Machine-learning estimates, not calculations

With estimated r²SCAN+rVV10, we obtain for the HfMo2(110) [Fd-3m]/W2B(101) [I4/mcm] interface a work of separation of 6.42 J/m².
With estimated r²SCAN+rVV10, we obtain for the V3Sn(100) [Pm-3n]/TmN(100) [Fm-3m] interface (remark: this method failed a lab check: work of separation) a work of separation of 2.9 J/m².
Calculations on the Cu3Ge(001) [Pmmn]/Co2MnSi(110) [Fm-3m] interface with estimated r²SCAN+rVV10 yield a work of separation of 2.89 J/m².
With estimated r²SCAN+rVV10, we obtain for the Mg(10-10) [P63/mmc]/TiIr3(111) [Pm-3m] interface a work of separation of 3.1 J/m².
With estimated r²SCAN+rVV10, we obtain for Pm-3n Nb3Pt(111) on Pmn21 Cu3PSe4(010) (remark: this method failed a lab check: work of separation) a work of separation of 3.66 J/m².
With estimated r²SCAN+rVV10, we obtain for Fm-3m Rh(111) on P-62m CaAgAs(10-10) (remark: this method failed a lab check: work of separation) a work of separation of 2.89 J/m².
With estimated r²SCAN+rVV10, we obtain for the ZrO2(101) [P42/nmc]/Pr2O2S(01-11) [P-3m1] interface a work of separation of 1.06 J/m².
Calculations on the Cu3Ge(001) [Pmmn]/LaNbO4(010) [C2/c] interface with estimated r²SCAN+rVV10 (remark: this method failed a lab check: work of separation) yield a work of separation of 0.68 J/m².
Calculations on P4/mbm V3B2(100) on P63/mmc Re(10-10) with estimated r²SCAN+rVV10 yield a work of separation of 5.58 J/m².
Calculations on the Sr2SnS4(100) [Ama2]/InAs(110) [F-43m] interface with estimated r²SCAN+rVV10 yield a work of separation of 0.72 J/m².
With estimated r²SCAN+rVV10, we obtain for the Mo3Al2C(100) [P4132]/Nb2Se3(10-1) [P21/m] interface a work of separation of 1.66 J/m².
With estimated r²SCAN+rVV10, we obtain for the BaAg2(011) [Imma]/Au(111) [Fm-3m] interface a work of separation of 1.78 J/m².
With estimated r²SCAN+rVV10, we obtain for the Hf5Al3N(10-10) [P63/mcm]/ScPt(110) [Pm-3m] interface a work of separation of 3.31 J/m².
With estimated r²SCAN+rVV10, we obtain for the PrMg(100) [Pm-3m]/Sr2Si(001) [Pnma] interface (remark: this method failed a lab check: work of separation) a work of separation of 1.11 J/m².
Calculations on the PrB6(111) [Pm-3m]/Ni3Sn4(100) [C2/m] interface with estimated r²SCAN+rVV10 yield a work of separation of 2.13 J/m².
Calculations on the Rh(111) [Fm-3m]/W5Si3(101) [I4/mcm] interface with estimated r²SCAN+rVV10 yield a work of separation of 5.36 J/m².
Calculations on the TiAl(101) [P4/mmm]/PtAl(100) [P213] interface with estimated r²SCAN+rVV10 yield a work of separation of 3.4 J/m².
Calculations on the ZrB2(11-20) [P6/mmm]/NbAs(103) [I41md] interface with estimated r²SCAN+rVV10 yield a work of separation of 2.41 J/m².
With estimated r²SCAN+rVV10, we obtain for the interface between Pd(001) and BeAl2O4(101) (olivine type) (remark: this method failed a lab check: a work of adhesion's change between two substrates) a work of separation of 1.52 J/m².
With estimated r²SCAN+rVV10, we obtain for Fm-3m CaO(100) on P-421m BaSe3(001) a work of separation of 0.4 J/m².
Calculations on the HfRu(111) [Pm-3m]/InSe(0001) [P-6m2] interface with estimated r²SCAN+rVV10 (remark: this method failed a lab check: work of separation) yield a work of separation of 1.84 J/m².
With estimated r²SCAN+rVV10, we obtain for Fm-3m CeO2(110) on P63mc ZnO(11-20) a work of separation of 1.09 J/m².
With estimated r²SCAN+rVV10, we obtain for the CdCl2(0001) [R-3m]/SrY2O4(001) [Pnma] interface a work of separation of 0.59 J/m².
Calculations on the VIr3(111) [Pm-3m]/CaAg(010) [Cmcm] interface with estimated r²SCAN+rVV10 yield a work of separation of 2.67 J/m².